Machine-learned estimates follow: all values approximate what the named method would give, and none is a calculation or measurement. Some random noise has been added.

The estimated r²SCAN prediction for the interface segregation energy (referenced to the dopant inside the semiconductor, negative if the best interface site attracts it) of Te substituting for Si at an interface site in the Ni5Ga3 (relaxed from COD 1523251)/Si(111) stack (remark: an idealized interface) is -1.4 eV.
The short answer is that the estimated r²SCAN best-site segregation energy for the C interstitial at the interface of Si(001) with an overlayer of Ta2Co (relaxed from COD 1524529) (remark: an idealized interface) is -3.93 eV.
With exchange and correlation described by estimated r²SCAN, the segregation energy for a single Bi atom replacing Si at an interface site in the LaGe/Si(110) stack (remark: an idealized interface) is about -1.7 eV.
For a system consisting of substitutional Sb at the interface between amorphous Nb2O5 and Si(001) (remark: an idealized interface; a learned potential made the glass), the estimated r²SCAN segregation energy (final minus initial energy as the dopant leaves the semiconductor interior for the best interface site) is -1.1 eV.
This section concerns an interstitial Al atom at the interface of SiGe(001) with an overlayer of amorphous La0.9Ga0.1O1.5 (remark: an idealized interface; a learned potential made the glass), whose segregation energy (negative when the best interface site is more stable than a site inside the semiconductor) in estimated r²SCAN is -4.7 eV.
Estimated interfacial segregation energy (energy at the preferred interface site, taking the semiconductor interior as zero) for the B_Ge substitutional defect at the interface that Ge(001) forms with VRh3 (relaxed from COD 1523066) (remark: an idealized interface) (estimated r²SCAN): -0.53 eV.
System: amorphous La0.8Si0.2O1.6 on Si(001) with an extra vanadium atom between lattice sites at the interface (remark: an idealized interface; a learned potential made the glass); functional: estimated r²SCAN; dopant segregation energy: about 0.0 eV.
Q: What is the estimated r²SCAN segregation energy (negative when the best interface site is more stable than a site inside the semiconductor) for an interstitial Li atom at the PtGe/Si(111) interface (remark: an idealized interface)? A: -0.6 eV.
When one Al atom in place of a host Si atom located at the Si(001)/Sc3Si5 boundary (remark: an idealized interface) is treated with estimated r²SCAN, the dopant segregation energy is -1.1 eV.
The estimated r²SCAN prediction for the segregation energy (best interface site versus semiconductor bulk, negative values favour pile-up) of the Al_i defect at the boundary between Si(001) and a film of RhSb (relaxed from COD 9009911) (remark: an idealized interface) is -2.6 eV.
